At the ML-r2SCAN meta-GGA level, tetragonal NbO₆PtSc (space group P4₂nm, No. 102) shows an energy-harvesting figure of merit FOM_max of 2.56 GPa.
According to ML-r²SCAN+U and PBEsol+U, Co2Mn3O8 (space group Pmn21) has an energy-harvesting figure of merit FOM_max of 0.44 GPa.
According to ML-r²SCAN and PBEsol+U, GeGa2Se4 (space group P-42m) has an energy-harvesting figure of merit FOM_max of 0.23 GPa.
At the ML-r²SCAN+rVV10 and HSE06 level, hexagonal Ca₄Cl₆O (space group P6₃mc, No. 186) shows an energy-harvesting figure of merit FOM_max of 0.20 GPa.
According to ML-r2SCAN meta-GGA, La3CuSiSe7 (space group P63) has an energy-harvesting figure of merit FOM_max of 2.31 GPa.
According to ML-r²SCAN+rVV10 and r²SCAN, In4SnAs2Se (space group I-42m) has an energy-harvesting figure of merit FOM_max of 0.03 GPa.
According to ML-r²SCAN+rVV10 and HSE06, hexagonal Br₆Eu₄O (space group P6₃mc, No. 186) has an energy-harvesting figure of merit FOM_max of 0.27 GPa.
At the ML-r2SCAN meta-GGA level, tetragonal Ga₂GeMgN₄ (space group I4̄2m, No. 121) shows an energy-harvesting figure of merit FOM_max of 3.48 GPa.
According to ML-r²SCAN+rVV10 and r²SCAN, monoclinic AgCdGaTe₃ (space group Cm, No. 8) has an energy-harvesting figure of merit FOM_max of 0.12 GPa.
According to ML-r2SCAN meta-GGA, monoclinic GeKSe₄Y (space group P2₁, No. 4) has an energy-harvesting figure of merit FOM_max of 0.29 GPa.
According to ML-r2SCAN meta-GGA, tetragonal GeO₄SrZn (space group P4₁22, No. 91) has an energy-harvesting figure of merit FOM_max of 0.13 GPa.
At the ML-r²SCAN+U and HSE06 level, tetragonal CdMnO₆Si₂ (space group P4₂mc, No. 105) shows an energy-harvesting figure of merit FOM_max of 0.78 GPa.
At the ML-r²SCAN+rVV10 and r²SCAN level, tetragonal As₂BaSn₂ (space group P4₂mc, No. 105) shows an energy-harvesting figure of merit FOM_max of 0.12 GPa.
At the ML-r2SCAN meta-GGA level, NaCd2InS4 (space group I-42m) shows an energy-harvesting figure of merit FOM_max of 2.58 GPa.
According to ML-r2SCAN meta-GGA, Mg4Al18Zn8S3O36 (space group P1) has an energy-harvesting figure of merit FOM_max of 0.41 GPa.
At the ML-r2SCAN meta-GGA level, monoclinic NbO₁₂Pt₂Sc₂V (space group Cm, No. 8) shows an energy-harvesting figure of merit FOM_max of 6.75 GPa.
At the ML-r2SCAN meta-GGA level, tetragonal AlGaS₄Zn (space group I4̄, No. 82) shows an energy-harvesting figure of merit FOM_max of 0.38 GPa.
At the ML-r2SCAN meta-GGA level, tetragonal AcAlHgS₄ (space group I4̄, No. 82) shows an energy-harvesting figure of merit FOM_max of 3.31 GPa.
According to ML-r2SCAN meta-GGA, CaGa4O7 (space group Pmn21) has an energy-harvesting figure of merit FOM_max of 5.57 GPa.
According to ML-r2SCAN meta-GGA, monoclinic NdO₇RbTa₂ (space group C2, No. 5) has an energy-harvesting figure of merit FOM_max of 2.45 GPa.
At the ML-r2SCAN meta-GGA level, orthorhombic Cs₂SSe₂ (space group Pmn2₁, No. 31) shows an energy-harvesting figure of merit FOM_max of 0.37 GPa.
According to ML-r²SCAN+rVV10 and r²SCAN, orthorhombic Au₂GeSe₄Sr (space group I222, No. 23) has an energy-harvesting figure of merit FOM_max of 7.68 GPa.
At the ML-r²SCAN+rVV10 and r²SCAN level, AgCd2InSe2S2 (space group Cm) shows an energy-harvesting figure of merit FOM_max of 1.94 GPa.
At the ML-r²SCAN+U and HSE06 level, tetragonal Ba₂CoO₇Sn₂ (space group P4̄2₁m, No. 113) shows an energy-harvesting figure of merit FOM_max of 0.36 GPa.
According to ML-r2SCAN meta-GGA, monoclinic Li₂SSe₃Y₂ (space group Cm, No. 8) has an energy-harvesting figure of merit FOM_max of 0.50 GPa.
At the ML-r2SCAN meta-GGA level, CsAsO2N2H4 (space group P43212) shows an energy-harvesting figure of merit FOM_max of 0.00 GPa.
At the ML-r²SCAN+rVV10 and r²SCAN level, orthorhombic Ba₂InS₅Y (space group Cmc2₁, No. 36) shows an energy-harvesting figure of merit FOM_max of 0.75 GPa.
At the ML-r2SCAN meta-GGA level, cubic Al₂As₃Fe₃O₁₅ (space group I4̄3m, No. 217) shows an energy-harvesting figure of merit FOM_max of 0.34 GPa.
At the ML-r2SCAN meta-GGA level, CdSiAg4GeS7 (space group Cc) shows an energy-harvesting figure of merit FOM_max of 2.75 GPa.
At the ML-r²SCAN+rVV10 and r²SCAN level, orthorhombic Al₂SSe₂ (space group Imm2, No. 44) shows an energy-harvesting figure of merit FOM_max of 0.97 GPa.
At the ML-r2SCAN meta-GGA level, CaCN2 (space group I-42d) shows an energy-harvesting figure of merit FOM_max of 17.64 GPa.
At the ML-r²SCAN+rVV10 and r²SCAN level, Ca(H2PO2)2 (space group P41212) shows an energy-harvesting figure of merit FOM_max of 0.00 GPa.